Estimated by a model fitted to DFT

Task: estimate the estimated HSE06 result for Ba on Hf's site next to Mo on Hf's site in monoclinic HfO2.
Answer: pair binding energy (Ba_Hf(-2) + Mo_Hf(0) → Ba_Hf–Mo_Hf(-2)) 0.22 eV

Task: estimate the ML-HSE06 result for Ni_C–V_C pair, q = 0 in SiC (3C).
Answer: energy barrier for diffusion (excluding formation) 5.12 eV